KSbC4N3O in I4_1/a, #88 by ML-DD-RSH-CAM with spin-orbit coupling -> estimated band gap Eg 4.98 eV
Al3Ag4Y2 in Fmmm, #69 by ML-r2SCAN -> bulk modulus K 90 GPa
MoKO2 in P-1, #2, Mo vacancy defect (Vac_Mo) by ML-HSE06 (remark: further charges may be stable) -> (0/-) level relative to the valence band maximum 0.99 eV
InxGa1−xSb (x = 0.5)/In0.75Al0.0625Ga0.1875As0.375Sb0.625 heterostructure grown on AlAs(001) by ML-HSE06 + spin-orbit coupling (remark: this method failed a lab check) -> conduction band offset (In0.75Al0.0625Ga0.1875As0.375Sb0.625 relative to In0.5Ga0.5Sb) -0.16 eV
TlPu2F7 in Cmmm, neutral Pu vacancy, Pu-rich by ML-r2SCAN -> E_f 7.04 eV
amorphous CaO-Al2O3 (molar ratio 77.3:22.7) by ML-r2SCAN with HSE06's shift (remark: a learned potential made the glass; this method failed a lab check) -> estimated Tauc bandgap Eg 5.00 eV
PtIr2GaNp(101) surface in P422, #89 by ML-r2SCAN -> workfunction 4.13 eV
KPrTe2(0001) with a NbGa3(112) overlayer, lattice match 3 by ML-r2SCAN+rVV10 with HSE06 band edges (remark: this method failed a lab check; 4f levels left out) -> barrier height ΦBn 1.75 eV
Ge/Sn1−xGex (x = 0.25) heterostructure grown on InP(001) by ML-HSE06 + spin-orbit coupling (remark: this method failed a lab check) -> conduction band offset (Sn0.75Ge0.25 relative to Ge) 0.22 eV
Ni9ZrHf2(001) surface in Amm2, #38 by ML-RPBE -> E_ads(O) from RPBE -0.80 eV
Bi6ZnO16S2 in C2, #5 by ML-r2SCAN -> electron band mass 0.71 m_0
Eu2MnBa2O7 in P-421m by ML-PBEsol+U -> high-frequency dielectric constant 5.42
SrZr0.75Ge0.25O3/Ba0.5Sr0.5HfO3 on La0.5Bi0.5LuO3(001) by an ML model of a dielectric-dependent hybrid + spin-orbit coupling (remark: this method failed a lab check) -> conduction band offset (Ba0.5Sr0.5HfO3 relative to SrZr0.75Ge0.25O3) 0.00 eV
Fe4LaB4(310) surface in P4_2/n, #86 by ML-r2SCAN -> workfunction 3.72 eV
amorphous La2O3-ZrO2-SiO2 (molar ratio 31.6:51.3:17.1) by ML-r2SCAN+rVV10 (remark: a learned potential made the glass) -> mass density (ρ) 5.56 g/cm3
Pd2NaH4 in I4/mmm, #139 by ML-r2SCAN -> Drude plasma energy ħΩ_p 5.43 eV
crystalline Ti3AlN4 electrode on HfO2 by ML-r2SCAN (remark: a learned potential made the glass; this method failed a lab check) -> EWF 3.61 eV
BiLiRb2F6 in Fm-3m, #225 by ML-r2SCAN -> electron band mass 1.92 m_0
BiZn2O6As(130) surface in Cmcm, #63 by ML-r2SCAN -> valence band maximum below the vacuum level 6.39 eV
monolayer h-BN on ZrC(100) by ML-r2SCAN+rVV10 -> unrelaxed W_sep 0.36 J/m²
GaInZn2Y2S6 in Cmcm, #63 by ML-HSE06 -> estimated band gap Eg 2.15 eV
P63/mmc Sr(0001) on Fm-3m CaO(100) by ML-r2SCAN+rVV10 with HSE06 band edges (remark: this method failed a lab check) -> barrier height ΦBn 1.16 eV
GaCuIrNi(210) surface in F-43m, #216 by ML-r2SCAN -> workfunction 4.70 eV
amorphous Ta62Sc38 oxide by ML-r2SCAN (remark: a learned potential made the glass) -> static dielectric constant 19.5